Estimated by a model fitted to DFT

crystal, theory, remark, work per unit area to separate the interface into two free surfaces [J m⁻²]
tetragonal Nb₅Se₄ (100) on a cubic KZnF₃ (110) substrate, surrogate r²SCAN+rVV10, this method failed a lab check: work of separation, 0.44
orthorhombic Ru₅Si₃ (010) on a Heusler Co₂FeGa (111) substrate, surrogate r²SCAN+rVV10, -, 4.78
B2 HoRh (100) on a cubic TaC (100) substrate, surrogate r²SCAN+rVV10, -, 3.2
orthorhombic SrRuO₃ (010) on a hexagonal Zr₅Si₃ (10-10) substrate, surrogate r²SCAN+rVV10, -, 4.93